Surrogate-model predictions

Compound	Functional	Remark	Work of separation W_sep [J/m^2]
CoAl(110) on Ti2N(111) (anti-rutile structure)	estimated r2SCAN+rVV10	this method has passed no lab check, and failed one on pairs that react	3.11
cubic NbRh₃ (100)/triclinic Mg₂V₂O₇ (001)	estimated r2SCAN+rVV10	this method failed a lab check: work of separation	1.89
Im-3m Ta(111) on Pm-3m ZrRu(110)	estimated r2SCAN+rVV10	-	3.94
cubic Ca₃BiN (110)/cubic KMgF₃ (110)	estimated r2SCAN+rVV10	-	0.59
tetragonal NbPd₃ (112)/orthorhombic IrGe (001)	estimated r2SCAN+rVV10	-	3.43
orthorhombic ZrSi₂ (021)/cubic HfIr₃ (110)	estimated r2SCAN+rVV10	-	5.29
cubic KH (100)/cubic LiCl (100)	estimated r2SCAN+rVV10	-	0.23
Pm-3m TiIr3(110) on I4/mcm Ir3Si(110)	estimated r2SCAN+rVV10	-	5.25
monoclinic Nb₂O₅ (001)/monoclinic Sc₂Si₂O₇ (110)	estimated r2SCAN+rVV10	-	0.86
tetragonal Sr₂ZnN₂ (001)/tetragonal AlInP₂ (100) [zincblende (110)]	estimated r2SCAN+rVV10	-	1.11
orthorhombic Cu₂ZnSiS₄ (010)/rhombohedral RbSmO₂ (0001)	estimated r2SCAN+rVV10	-	0.25
P6/mmm AlB2(10-12) on F-43m GaSb(110)	estimated r2SCAN+rVV10	this method failed a lab check: work of separation	1.25